Estimated by a model fitted to DFT

Calculations on the (N_P + Ta_In) complex in zincblende indium monophosphide [F-43m, No. 216] with ML-DFT-HSE06 (remark: shallow levels aren't counted) yield a transition level above valence band (+2/+1) of 0.77 eV.

With surrogate DFT-HSE06, we obtain for the (In_Mo + Mg_Mo) complex in molybdenite (moly disulfide) [P63/mmc, No. 194] (remark: shallow levels aren't counted) a transition level above valence band (-2/-3) of 1.08 eV.

With ML-DFT-HSE06, we obtain for the (Fe_Zn + Sn_Zn) complex in wurtzite zinc monoxide [P63mc, No. 186] (remark: shallow levels aren't counted) a transition level above valence band (+3/+2) of 0.86 eV.

Calculations on the (Ca_Mg + Ga_Mg) complex in rocksalt magnesium monoxide with ML-predicted DFT-HSE06 (remark: shallow levels aren't counted) yield a transition level above valence band (+1/-1) of 5.63 eV.

With estimated DFT-HSE06, we obtain for the (Sn_Al + Sr_Al) complex in wurtzite aluminium nitride (remark: shallow levels aren't counted) a transition level above valence band (+1/0) of 0.85 eV.

With surrogate DFT-HSE06, we obtain for the (Ni_In + Si_In) complex in cubic diindium trioxide (remark: shallow levels aren't counted) a transition level above valence band (+2/+1) of 0.66 eV.

With surrogate DFT-HSE06, we obtain for Cr on C's site next to P on C's site in C [Fd-3m] (remark: shallow levels aren't counted) a transition level above valence band (0/-1) of 4.16 eV.

Calculations on the (Mg_Zr + P_O) complex in hafnium zirconate [Pc, No. 7] (chemically ordered alloy) with ML-estimated DFT-HSE06 (remark: shallow levels aren't counted) yield a transition level above valence band (+1/-1) of 3.09 eV.